# ML estimates for materials that may not exist

ML-HSE06 hybrid DFT run on H₅NSr₄ (space group R-3m) finished: estimated band-gap energy = 2.36 eV
ML-r2SCAN+rVV10 run on gold (001) on a B-terminated aluminium diboride-type vanadium diboride (0001) substrate (remark: this method failed a lab check) finished: separation work = 2.54 J/m^2
ML-r2SCAN with hybrid band edges run on 4H-SiC channel with a Lu₀.₆Y₀.₄O₁.₅ dielectric (remark: a learned potential made the glass; this method failed a lab check) finished: conduction-band offset ΔE_c (barrier for electrons) = -0.07 eV
ML-r2SCAN+rVV10 run on orthorhombic yttrium fluoride (010) on a Ca₂CdAs₂ (010) [Ibam] substrate (remark: this method failed a lab check) finished: ideal work of separation (W_sep) = 0.64 J/m^2
an ML model of a dielectric-dependent hybrid + SOC run on La0.5Y0.5Al0.5In0.5O3/SrZr0.25Ge0.75O3 on YLuO3(001) (remark: this method failed a lab check) finished: barrier height for electrons going from La₀.₅Y₀.₅Al₀.₅In₀.₅O₃ to SrZr₀.₂₅Ge₀.₇₅O₃ = -1.65 eV
ML-r2SCAN, quasi-harmonic to first order run on Ce₂Al₉Ni₂₄W₃ intermetallic (space group Cmcm) finished: direction-averaged linear expansion coefficient α_L(300 K) computed with the r2SCAN functional = 9.9 ppm/K
ML-r2SCAN meta-GGA run on Ca₁₂Ga₁₄O₃₃ (calcium gallium oxide) (space group I-4), (100) facet finished: surface energy per unit area = 1.13 J/m^2
ML-r2SCAN+rVV10 run on CuPdS₂ (copper palladium sulfide) (space group Pmna) finished: unscreened plasma frequency = 2.64 eV
ML-r2SCAN with HSE06's shift run on amorphous 48SiO₂–45CaO–7HfO₂ (mol%) (remark: a learned potential made the glass; this method failed a lab check) finished: estimated optical band gap (Tauc) = 6.28 eV
ML-r2SCAN+rVV10 run on Ce(111) on Li2O(110) (antifluorite structure) (remark: this method failed a lab check) finished: separation work = 1.32 J/m^2
ML-r2SCAN+rVV10 with HSE06 band edges run on cubic SiGe (110)/orthorhombic strontium zirconate (001) stack finished: barrier height for holes going from SiGe to SrZrO₃ = 4.41 eV
ML-r2SCAN meta-GGA run on Pt₃La deposited on hafnium silicate (remark: a learned potential made the glass) finished: work per unit area to separate the interface without relaxation = 1.58 J/m^2
ML-r2SCAN+rVV10 and HSE06 run on AgSO3F (space group C2/m) finished: static dielectric constant = 5.58
ML-r2SCAN meta-GGA run on BaInO₆WY (space group R3m) finished: shear modulus = 52 GPa
ML-r2SCAN+rVV10 with HSE06 band edges run on I4/m Nb4N5(001) on Fm-3m KF(100) (remark: this method failed a lab check) finished: E_c − E_F at the interface = 1.33 eV
ML-r2SCAN on a learned potential's paths run on ScTaO₄ (scandium tantalum oxide) (space group C2/m), v_O migration, ion charge: -2, path: the easiest finished: E_m = 0.75 eV
ML-r2SCAN meta-GGA run on V4FeRh3 (space group Im-3m) finished: bulk modulus B = 206 GPa
ML-r2SCAN meta-GGA run on KCaCoH₆ (potassium calcium cobalt hydride) (space group F-43m) finished: estimated band-gap energy = 2.50 eV
ML-r2SCAN and r2SCAN+rVV10 run on BiGeSe₃ (space group R-3) finished: ion-clamped dielectric constant = 11.0
ML-r2SCAN meta-GGA run on TaNiOs (space group P2/m) finished: formation energy per atom = -0.25 eV atom⁻¹
ML-r2SCAN+rVV10 with HSE06 band edges run on tetragonal titanium trialuminide (112)/tetragonal BST50 (110) [perovskite (100)] (remark: this method failed a lab check) finished: E_c − E_F at the interface = 0.22 eV
ML-r2SCAN+U run on B₁₅Ni₈O₃₂Sc (space group P1) finished: effective mass of a hole (m*_h) = 11.9 m_e
ML-r2SCAN meta-GGA run on ScSnAg intermetallic (space group Cmcm) finished: intrinsic resistivity at 300 K = 29.9 μΩ·cm
ML-r2SCAN meta-GGA run on Zr₅AlSb₂ (zirconium aluminum antimonide) (space group I4/mcm), (110) facet finished: surface energy per unit area = 1.56 J/m^2